Estimates for ideal, clean interfaces

R-3m KLaS2(0001) on P-3m1 SnS2(0001) by ML-r2SCAN+rVV10 → work of separation (WoS) 0.3 J/m^2
Pm-3m ZrRh3(100) on Cmc21 Bi2GeO5(110) by ML-r2SCAN+rVV10 (remark: this method failed a lab check: work of separation) → work of separation (WoS) 2.54 J/m^2